IrCr₇Ti₈N₂₁ (P2₁/m, monoclinic)
functional: ML-DFT (r2SCAN)
absolute DOS spin polarization at E_F: 6.2 %

Fe₂Mn₃Sb₄ (Cc, monoclinic)
functional: ML-DFT (r2SCAN)
absolute DOS spin polarization at E_F: 13.4 %